Task: estimate the ML-r2SCAN, quasi-harmonic to first order result for LaNi2 (space group Cc, monoclinic).
Answer: mean linear thermal expansion coefficient at 300 K from r2SCAN 13.3 10⁻⁶/K

Task: estimate the ML-r2SCAN, quasi-harmonic to first order result for SrRu2O6 (space group P-31m, trigonal).
Answer: mean linear thermal expansion coefficient at 300 K from r2SCAN 5.1 10⁻⁶/K

Task: estimate the ML-r2SCAN, quasi-harmonic to first order result for BaSeO3 (space group Cc, monoclinic).
Answer: mean linear thermal expansion coefficient at 300 K from r2SCAN 18.2 10⁻⁶/K

Task: estimate the ML-DFT-r2SCAN result for Ca4AlIn3SnAs8 (space group C2).
Answer: mean linear CTE at 300 K 11.8 10⁻⁶/K

Task: estimate the ML-r2SCAN+U result for PdMoO4 (space group C2/c, monoclinic).
Answer: mean linear CTE at 300 K 9.7 10⁻⁶/K

Q: What does ML-DFT-r2SCAN give for HfZrZn2Ga (space group Amm2, orthorhombic)?
A: The mean linear CTE at 300 K is 10.3 10⁻⁶/K.

Task: estimate the ML-r2SCAN, quasi-harmonic to first order result for BeWN2 (space group R3m, rhombohedral).
Answer: mean linear thermal expansion coefficient at 300 K from r2SCAN 4.9 10⁻⁶/K

Task: estimate the ML-r2SCAN, quasi-harmonic to first order result for Al2FeCoSi2NiGe (space group P1, triclinic).
Answer: mean linear thermal expansion coefficient at 300 K from r2SCAN 9.7 10⁻⁶/K

Task: estimate the ML-r2SCAN, quasi-harmonic to first order result for Ta3Au (space group Pm-3n).
Answer: mean linear thermal expansion coefficient at 300 K from r2SCAN 6.8 10⁻⁶/K

Task: estimate the ML-DFT-r2SCAN result for YCuSb2 (space group P4/nmm, tetragonal).
Answer: mean linear CTE at 300 K 16.2 10⁻⁶/K

Q: What does ML-r2SCAN+rVV10, quasi-harmonic to first order give for K6ZnAu5 (space group Pmmn)?
A: The mean linear thermal expansion coefficient at 300 K from r2SCAN is 26.4 10⁻⁶/K.

Task: estimate the ML-r2SCAN, quasi-harmonic to first order result for KHAlFeF6 (space group F-43m, cubic).
Answer: mean linear thermal expansion coefficient at 300 K from r2SCAN 24.4 10⁻⁶/K

Q: What does ML-DFT-r2SCAN give for RhCr7 (space group Fm-3m)?
A: The mean linear CTE at 300 K is 11.3 10⁻⁶/K.

Q: What does ML-r2SCAN, quasi-harmonic to first order give for MnCoAl (space group P3m1, trigonal)?
A: The mean linear thermal expansion coefficient at 300 K from r2SCAN is 12.3 10⁻⁶/K.

Q: What does ML-r2SCAN, quasi-harmonic to first order give for Hf2Ga2N (space group R3, rhombohedral)?
A: The mean linear thermal expansion coefficient at 300 K from r2SCAN is 8.8 10⁻⁶/K.

Q: What does ML-r2SCAN, quasi-harmonic to first order give for Hf8GeSi7 (space group P-1, triclinic)?
A: The mean linear thermal expansion coefficient at 300 K from r2SCAN is 7.6 10⁻⁶/K.

Task: estimate the ML-r2SCAN, quasi-harmonic to first order result for Y2Ni2Au (space group P4/mbm, tetragonal).
Answer: mean linear thermal expansion coefficient at 300 K from r2SCAN 13.5 10⁻⁶/K

Task: estimate the ML-DFT-r2SCAN result for Zr7NbN8 (space group P2/m).
Answer: mean linear CTE at 300 K 7.0 10⁻⁶/K

Task: estimate the ML-r2SCAN+rVV10, quasi-harmonic to first order result for ZnBi2C7 (space group I422).
Answer: mean linear thermal expansion coefficient at 300 K from r2SCAN 9.4 10⁻⁶/K

Task: estimate the ML-r2SCAN+rVV10, quasi-harmonic to first order result for Cs3AgSnTeSe3 (space group P1, triclinic).
Answer: mean linear thermal expansion coefficient at 300 K from r2SCAN 26.5 10⁻⁶/K

Q: What does ML-r2SCAN+rVV10 give for TiSn7Te4S12 (space group I213, cubic)?
A: The mean linear CTE at 300 K is 13.8 10⁻⁶/K.

Q: What does ML-DFT-r2SCAN give for CsHfGa3O7 (space group R-3c, rhombohedral)?
A: The mean linear CTE at 300 K is 4.6 10⁻⁶/K.

Q: What does ML-r2SCAN, quasi-harmonic to first order give for ScNiAl (space group Pnma)?
A: The mean linear thermal expansion coefficient at 300 K from r2SCAN is 10.9 10⁻⁶/K.

Task: estimate the ML-r2SCAN, quasi-harmonic to first order result for SrYGe3 (space group Cmcm, orthorhombic).
Answer: mean linear thermal expansion coefficient at 300 K from r2SCAN 16.4 10⁻⁶/K

Q: What does ML-r2SCAN, quasi-harmonic to first order give for Ca7LaW8Au8 (space group F-43m)?
A: The mean linear thermal expansion coefficient at 300 K from r2SCAN is 9.9 10⁻⁶/K.

Q: What does ML-DFT-r2SCAN give for LiSr2AtO6 (space group C2/m, monoclinic)?
A: The mean linear CTE at 300 K is 18.6 10⁻⁶/K.

Task: estimate the ML-DFT-r2SCAN result for Zr10Si2PtW2 (space group Fm-3m, cubic).
Answer: mean linear CTE at 300 K 7.0 10⁻⁶/K

Task: estimate the ML-DFT-r2SCAN result for BaGa10As9Ir (space group F-43m).
Answer: mean linear CTE at 300 K 8.4 10⁻⁶/K

Q: What does ML-r2SCAN, quasi-harmonic to first order give for LiTi2N3 (space group Cmcm, orthorhombic)?
A: The mean linear thermal expansion coefficient at 300 K from r2SCAN is 8.6 10⁻⁶/K.

Task: estimate the ML-DFT-r2SCAN result for Ag2HgO4 (space group I41/a, tetragonal).
Answer: mean linear CTE at 300 K 10.5 10⁻⁶/K

Task: estimate the ML-DFT-r2SCAN result for Si7N (space group P-43m, cubic).
Answer: mean linear CTE at 300 K 3.6 10⁻⁶/K

Q: What does ML-DFT-r2SCAN give for Lu4Cu2O7 (space group P21/m, monoclinic)?
A: The mean linear CTE at 300 K is 4.5 10⁻⁶/K.